Estimates for ideal, clean interfaces

{"compound": "I-4 Ti3Ge(101) on I41md TaP(101)", "method": "ML-predicted r2SCAN+rVV10", "work per unit area to separate the interface into two free surfaces [J/m^2]": 3.83}
{"compound": "cubic Mg2Si(110) covered by tetragonal HfO2(100)", "method": "ML-predicted r2SCAN+rVV10", "work per unit area to separate the interface into two free surfaces [J/m^2]": 1.61}